# Learned estimates of DFT results for possibly hypothetical materials (not first-principles results)

With ML-r2SCAN+U, we obtain for CoBPO4(OH)2 (P3121) (remark: without LO-TO splitting) a highest-frequency Γ mode without LO–TO splitting of 3498 1/cm.

Calculations on AuUCs2BrO5 (No. 11) with ML-r2SCAN (remark: without LO-TO splitting) yield a highest-frequency Γ mode without LO–TO splitting of 795 1/cm.

With ML-r2SCAN, we obtain for MoY2O6 (No. 136) (remark: without LO-TO splitting) a highest-frequency Γ mode without LO–TO splitting of 810 1/cm.

Calculations on GdBO3 (No. 167) with ML-HSE06 (remark: without LO-TO splitting) yield a highest-frequency Γ mode without LO–TO splitting of 1298 1/cm.

Calculations on In3TlS5 (No. 12) with ML-r2SCAN (remark: without LO-TO splitting) yield a highest-frequency Γ mode without LO–TO splitting of 346 1/cm.

With ML-r2SCANh, we obtain for SnNbO4 (Cm) (remark: without LO-TO splitting) a highest-frequency Γ mode without LO–TO splitting of 845 1/cm.

Calculations on Gd2Ge2O7 (Pnma) with ML-r2SCAN (remark: without LO-TO splitting) yield a highest-frequency Γ mode without LO–TO splitting of 855 1/cm.

With ML-r2SCAN+U, we obtain for FeCoH6 (No. 156) (remark: without LO-TO splitting) a highest-frequency Γ mode without LO–TO splitting of 1942 1/cm.